formula & space group & method & L* \\
\hline
cubic NiCaBa3 & No. 221 & ML-r2SCAN & 79 \\